Please note that all values here are machine-learned estimates of the indicated method's results, not actual calculations or measurements. Some random noise has been added.

Result for the Cr_i defect where Ir2Si meets Si(111) (remark: an idealized interface), ML-predicted r2SCAN meta-GGA level, segregation energy per atom (most stable interface position minus a position inside the semiconductor): about -2.0 eV.
For the interfacial segregation energy (energy at the preferred interface site, taking the semiconductor interior as zero) for the Pd interstitial where V3Ge meets SiGe(110) (remark: an idealized interface), the ML-predicted r2SCAN meta-GGA value is -1.72 eV.
We report the ML-predicted r2SCAN meta-GGA dopant segregation energy (best interface site relative to the semiconductor interior, negative if the interface is preferred) for interstitial Ag sitting between the HfSi2 film and the Ge(001) surface (remark: an idealized interface) as -1.89 eV.
Within ML-predicted r2SCAN meta-GGA, the interfacial segregation energy for the Fe_i defect at the interface that Ge(001) forms with Sb (remark: an idealized interface) comes to -2.1 eV.
Property: pair binding energy (neutral defects, positive if bound); system: the La-H pair (La<sub>Y</sub>–H<sub>i</sub>) in cubic Y<sub>2</sub>O<sub>3</sub> (Ia-3, no. 206); ML-predicted HSE06 hybrid DFT value: 0.7 eV.
In the ML-predicted r2SCAN meta-GGA description of the NbGe2/SiGe(110) heterointerface hosting the Zn-on-Si substitution (remark: an idealized interface), the solute segregation energy (energy with the dopant at its preferred interface site less that with it in the semiconductor) is about -0.99 eV.
In the ML-predicted HSE06 hybrid DFT description of a pair made of a silicon dopant on a tellurium site and a phosphorus dopant on a cadmium site in cadmium(II) telluride (CdTe), the Eb for neutral pair from neutral constituents (positive if bound) is 2.4 eV.
ML-predicted HSE06 hybrid DFT association energy (neutral pair from neutral constituents, energy cost of separating the pair) for a pair made of a C substitutional on Be and the H interstitial in bromellite (beryllium oxide): 1.7 eV.
The predicted trapping energy (energy released when the neutral cluster binds one more neutral interstitial) for a vacant site bordered by four Be in substitutional positions in germanium with a single Hf interstitial attached, using ML-predicted HSE06 hybrid DFT, is about 1.37 eV.
Note on one H atom in an interstitial position where ScAs meets Si(001) (remark: an idealized interface): interface segregation energy (lowest-energy interface site minus semiconductor bulk site) with ML-predicted r2SCAN meta-GGA is -0.79 eV.
Result for H on Si's site next to interstitial Ta in zinc-blende SiGe (F-43m, an ordered alloy), ML-predicted HSE06 hybrid DFT level, complex binding energy for neutral defects (positive = bound): 2.41 eV.
